Values estimated by a neural network.

[ML-r2SCAN] Ca₃Hf₄O₄ (P-3m1), (01-13)-oriented surface: work function φ = 2.93 eV
[ML-r2SCAN with hybrid band edges] a-P₀.₈Ta₀.₂O₁.₂Ti₀.₁₃/SiGe₃ stack (remark: a learned potential made the glass; this method failed a lab check): conduction band offset (CBO, the insulator relative to the semiconductor) = 1.78 eV
[ML-r2SCAN] Au₂Fe₅Ir (Fd-3m): ω_p = 4.96 eV
[ML-r2SCAN with HSE06 band edges] δ-O₃SiSr, Li_Sr center (remark: further charges may be stable): E(0/−1) - E_VBM = 1.65 eV
[ML-r2SCAN] HfInLaO₇Tb (Fd-3m): bulk modulus K = 166 GPa
[ML-r2SCAN+rVV10] I41/amd HfSiO4(110) on Pm-3m CsCl(100) (remark: this method failed a lab check): interface separation energy = 0.43 J/m²
[ML-r2SCAN] NbPrSi (P6₃/mmc): ω_p = 3.30 eV
[ML-r2SCAN] amorphous Ni51In23Ge17As9 oxide (remark: a learned potential made the glass): DC dielectric constant = 12.3
[ML-r2SCAN+rVV10 with HSE06 band edges] GeSeS (R3m), Se on Ge's site (remark: further charges may be stable): E(0/−1) - E_VBM = 0.92 eV
[ML-r2SCAN+rVV10] non-crystalline Hf₁₇.₅La₁₁.₂Si₇Al₃.₁O₄₂.₈N₁₈.₄ (remark: a learned potential made the glass): E = 115 GPa
[ML-r2SCAN and r2SCAN+rVV10] Cs₂Ni₃S₄ (Fmmm): static relative permittivity = 8.0
[ML-r2SCAN] B₂Ba₂F₄O₃ (P-3m1): bulk modulus K = 67 GPa